A machine-learned model estimated all of the following values to approximate the stated functional; they are not calculations or measurements. Some random noise has been added.

The ML-predicted r2SCAN+rVV10 data give the work of separation (relaxed, with the impurity staying on whichever surface gives the lower energy) for the interface between copper (111) and N-terminated tantalum nitride (10-12) (tungsten carbide type) containing 7.8 atoms/nm² of N (remark: this method has passed no lab check, and failed one on pairs that react) as 0.97 J/m^2.
The relaxed work of separation obtained with ML-predicted r2SCAN+rVV10 for the tungsten (110)/matlockite-structured lanthanum oxybromide (001) interface after the addition of a sheet density of 1.0e15 Ti atoms per cm² (remark: this method failed a lab check: a work of adhesion's change between two substrates) is 1.04 J/m^2.
This section concerns palladium (111) deposited over N at a coverage of 0.86 ML on anti-CdI2-structured tantalum hemicarbide (01-12) (remark: not checked against measurements), whose relaxed adhesion energy (work per area to split the interface, minimized over which surface keeps the impurity) in ML-predicted r²SCAN is 1.1 J/m^2.
For the relaxed separation energy per unit area for a layer of titanium nitride (001) on a substrate of C-terminated ζ-Fe2N-structured ditungsten carbide (110) with 1.4e15 atoms/cm² of H sandwiched between them (remark: not checked against measurements), the ML-predicted r²SCAN value is 0.5 J/m^2.
For an interface holding Mn at 12.9 atoms per nm² between lithium (110) and wurtzite-structured zinc oxide (10-10) (remark: not checked against measurements), ML-predicted r²SCAN gives the relaxed work of separation (impurity left on the energetically preferred surface) as 1.3 J/m^2.
The short answer is that the ML-predicted r²SCAN relaxed separation work for iridium (111) in contact with rutile-structured ruthenium dioxide (110) across an interface containing 8.9 atoms of B per square nanometre (remark: not checked against measurements) is 3.2 J/m^2.
The ML-predicted r²SCAN work of separation (relaxed, with the impurity staying on whichever surface gives the lower energy) for cobalt (0001)/Al-terminated 211 MAX-structured Ti2AlN (0001) with 8.7 atoms/nm² of F between film and substrate (remark: not checked against measurements) is about 3.02 J/m^2.
Our ML-predicted r²SCAN estimate of the relaxed work of separation for the zirconium (0001)/Ti-terminated aluminium diboride-structured titanium diboride (0001) stack with Ti at an areal density of 13.6 nm^-2 between the layers (remark: not checked against measurements) is 3.73 J/m^2.
